Task: estimate the ML-DFT-r2SCAN result for ZrIn2Cu2Ni (Imm2, #44).
Answer: formation enthalpy -0.2 eV atom⁻¹

Q: What does ML-DFT-HSE06 give for CuNSi2P4 (I-4, #82)?
A: The formation enthalpy is -0.3 eV atom⁻¹.

Task: estimate the ML-r2SCAN+U result for MgMnV2SnO7 (Pnma, #62).
Answer: formation enthalpy -2.3 eV atom⁻¹

Task: estimate the ML-DFT-r2SCAN result for Y2Ni4AgSb3 (P-4m2).
Answer: formation enthalpy -0.5 eV atom⁻¹

Task: estimate the ML-DFT-r2SCAN result for Gd2Cu2O2TeSe (P4mm).
Answer: formation enthalpy -2.1 eV atom⁻¹

Q: What does ML-DFT-r2SCAN give for Ti4Au3Al2 (C2/m, #12)?
A: The formation enthalpy is -0.4 eV atom⁻¹.

Task: estimate the ML-DFT-r2SCAN result for Mn2Pt6B (P4/mmm, #123).
Answer: formation enthalpy -0.5 eV atom⁻¹

Task: estimate the ML-r2SCAN+rVV10 result for V2SiSe5 (P-1).
Answer: formation enthalpy -0.8 eV atom⁻¹

Q: What does ML-r2SCAN+rVV10 give for Cd4Ga4CoGeTe11 (P1, #1)?
A: The formation enthalpy is -0.3 eV atom⁻¹.

Task: estimate the ML-DFT-r2SCAN result for Mn2PtSn3 (Cmmm, #65).
Answer: formation enthalpy -0.2 eV atom⁻¹

Task: estimate the ML-DFT-r2SCAN result for Ca6Hg2Te3Se2S3 (P1).
Answer: formation enthalpy -1.7 eV atom⁻¹

Task: estimate the ML-DFT-r2SCAN result for Sr2CaAl9 (R-3m).
Answer: formation enthalpy -0.2 eV atom⁻¹

Task: estimate the ML-r2SCAN+rVV10 result for Cs6Au2I2Cl (C2/m, #12).
Answer: formation enthalpy -1.1 eV atom⁻¹

Q: What does ML-r2SCAN+rVV10 give for Cs3Bi2Br9 (P-3m1)?
A: The formation enthalpy is -1.4 eV atom⁻¹.

Q: What does ML-DFT-r2SCAN give for Sr2NiCuAl4 (Amm2, #38)?
A: The formation enthalpy is -0.4 eV atom⁻¹.

Q: What does ML-DFT-r2SCAN give for MgSi10B2O24 (Cm, #8)?
A: The formation enthalpy is -3.0 eV atom⁻¹.

Task: estimate the ML-r2SCAN+rVV10 result for C15H18FeLiN (Cm, #8).
Answer: formation enthalpy 0.0 eV atom⁻¹

Q: What does ML-r2SCANh give for ZrW2O8 (P-31c, #163)?
A: The formation enthalpy is -2.7 eV atom⁻¹.

Task: estimate the ML-DFT-r2SCAN result for Mg8InZn2 (I4/mmm, #139).
Answer: formation enthalpy 0.0 eV atom⁻¹

Task: estimate the ML-DFT-r2SCAN result for BaMgAl4Ge4 (P312, #149).
Answer: formation enthalpy -0.3 eV atom⁻¹

Q: What does ML-DFT-r2SCAN give for IrVMn (Amm2, #38)?
A: The formation enthalpy is -0.4 eV atom⁻¹.

Task: estimate the ML-r2SCAN+rVV10 result for Rb2Ca2I3Cl3 (Pnc2, #30).
Answer: formation enthalpy -2.2 eV atom⁻¹

Q: What does ML-DFT-r2SCAN give for La2Ga3Ag2Rh3 (Pmm2)?
A: The formation enthalpy is -0.7 eV atom⁻¹.

Task: estimate the ML-DFT-r2SCAN result for Zr7C2 (P63/mmc, #194).
Answer: formation enthalpy -0.4 eV atom⁻¹